Rough figures, taken from calculations and perturbed at random

| compound | symmetry | system | functional | remark | result |
|---|---|---|---|---|---|
| monoclinic HfO2 | P21/c | Al on Hf's site next to Zr on Hf's site | approximate HSE06 | - | binding energy (positive if they attract) (Al_Hf(-1) + Zr_Hf(0) → Al_Hf–Zr_Hf(-1)) -0.01 eV |
| α-quartz SiO2 | P3221, trigonal | defect pair of a Ge-on-Si substitution and a N-on-O substitution | approximate HSE06 | - | binding energy (positive if they attract) (Ge_Si(0) + N_O(0) → Ge_Si–N_O(0)) 0.52 eV |
| diamond cubic Si | - | defect pair of a substitutional C atom and a substitutional Te atom | approximate HSE06 | - | binding energy (positive if they attract) (C_Si(0) + Te_Si(0) → C_Si–Te_Si(0)) 1.2 eV |
| rutile GeO2 | P42/mnm | Ga on Ge's site next to a vacancy of O | approximate HSE06 | - | binding energy (positive if they attract) (between neutral defects) 2.86 eV |
| hexagonal La2O3 | - | defect pair of a N-on-O substitution and a Sr-on-La substitution | approximate HSE06 | - | binding energy (positive if they attract) (Fermi level at the conduction band's bottom) -0.57 eV |
| antiferrodistortive SrTiO3 | - | oxygen–titanium divacancy | approximate HSE06 | sensitive to the host's soft mode; the perfect host can distort, which the reference lacks; the host may rearrange around v_O–v_Ti(+2); a lower state of v_O–v_Ti(+2) may be missing; the host may rearrange around v_Ti(0); v_Ti can rearrange into a lower defect | binding energy (positive if they attract) (v_O(+2) + v_Ti(0) → v_O–v_Ti(+2)) 1.01 eV |
| 4H-SiC | P63mc | O on C's site next to P on Si's site | approximate HSE06 | - | binding energy (positive if they attract) (Fermi level at the conduction band's bottom) 1.54 eV |
| β-Si3N4 | - | defect pair of a B-on-Si substitution and a H interstitial defect | approximate HSE06 | - | binding energy (positive if they attract) (between neutral defects) 4.24 eV |
| 2H-WSe2 | P63/mmc, hexagonal | defect pair of a Nb-on-W substitution and a W monovacancy | approximate HSE06 | - | binding energy (positive if they attract) (Nb_W(-1) + v_W(-1) → Nb_W–v_W(-2)) 0.2 eV |
| monoclinic Ga2O3 | - | defect pair of a Fe-on-Ga substitution and an In-on-Ga substitution | approximate HSE06 | - | binding energy (positive if they attract) (between neutral defects) 0.03 eV |
| ordered Hf0.5Zr0.5O2 | Pc, monoclinic | defect pair of a La-on-Zr substitution and a Sr-on-Hf substitution, ordered alloy structure | approximate HSE06 | - | binding energy (positive if they attract) (La_Zr(0) + Sr_Hf(0) → La_Zr–Sr_Hf(0)) 0.02 eV |
| monoclinic ZrO2 | - | defect pair of a C-on-O substitution and a La-on-Zr substitution | approximate HSE06 | the host may rearrange around C_O(+4) | binding energy (positive if they attract) (C_O(+4) + La_Zr(-1) → C_O–La_Zr(+3)) 1.32 eV |
| wurtzite GaN | - | defect pair of a Li-on-Ga substitution and a Zn-on-Ga substitution | approximate HSE06 | - | binding energy (positive if they attract) (Li_Ga(-2) + Zn_Ga(-1) → Li_Ga–Zn_Ga(-3)) -0.85 eV |
| wurtzite AlN | - | defect pair of a Ca-on-Al substitution and a Ge-on-Al substitution | approximate HSE06 | - | binding energy (positive if they attract) (between neutral defects) 4.69 eV |
| rutile SnO2 | P42/mnm, tetragonal | defect pair of a Ta-on-Sn substitution and a Zn-on-Sn substitution | approximate HSE06 | - | binding energy (positive if they attract) (Ta_Sn(+1) + Zn_Sn(0) → Ta_Sn–Zn_Sn(+1)) 0.04 eV |
| cubic Y2O3 | Ia-3, cubic | defect pair of a N-on-O substitution and an Y monovacancy | approximate HSE06 | - | binding energy (positive if they attract) (N_O(0) + v_Y(0) → N_O–v_Y(0)) 4.17 eV |
| zinc-blende GaAs | - | defect pair of a Se-on-As substitution and a Si-on-As substitution | approximate HSE06 | - | binding energy (positive if they attract) (between neutral defects) 1.7 eV |
| CuAu-I ordered In0.5Ga0.5As | P-4m2, tetragonal | defect pair of a Te-on-As substitution and an As monovacancy, ordered alloy structure | approximate HSE06 | - | binding energy (positive if they attract) (Te_As(+1) + v_As(+1) + 2 e⁻ → Te_As–v_As(0)) 0.18 eV |
| cubic Sc2O3 | Ia-3 | vacancy of Sc next to interstitial H | approximate HSE06 | - | binding energy (positive if they attract) (v_Sc(-3) + H_i(-1) → v_Sc–H_i(-4)) -0.81 eV |
| InGaZnO4 | P2/m, monoclinic | defect pair of a Sn-on-Ga substitution and a Sn-on-Ga substitution, ordered alloy structure | approximate HSE06 | - | binding energy (positive if they attract) (between neutral defects) -0.26 eV |
| 2H-MoS2 | - | defect pair of a C-on-S substitution and a Ta-on-Mo substitution | approximate HSE06 | - | binding energy (positive if they attract) (C_S(-1) + Ta_Mo(-1) → C_S–Ta_Mo(-2)) -1.03 eV |
| hafnon (HfSiO4) | - | defect pair of an Al-on-Si substitution and a N-on-O substitution | approximate HSE06 | - | binding energy (positive if they attract) (Fermi level at mid-gap) -1.02 eV |
| rock-salt MgO | - | defect pair of an O monovacancy and a H interstitial defect | approximate HSE06 | the atom fills the vacancy | binding energy (positive if they attract) (between neutral defects) 2.67 eV |
| cubic GaP | - | defect pair of a Cd-on-Ga substitution and a Ga monovacancy | approximate HSE06 | Cd_Ga–v_Ga can rearrange into a lower defect; v_Ga can rearrange into a lower defect | binding energy (positive if they attract) (Cd_Ga(-1) + v_Ga(-1) → Cd_Ga–v_Ga(-2)) 0.45 eV |
| cubic diamond (C) | - | defect pair of a substitutional As atom and a substitutional Be atom | approximate HSE06 | - | binding energy (positive if they attract) (Fermi level at the conduction band's bottom) 1.87 eV |
| alpha-Al2O3 | R-3c | C on O's site next to Ti on Al's site | approximate HSE06 | C_O–Ti_Al(+4) may not be converged | binding energy (positive if they attract) (C_O(+3) + Ti_Al(+1) → C_O–Ti_Al(+4)) -0.89 eV |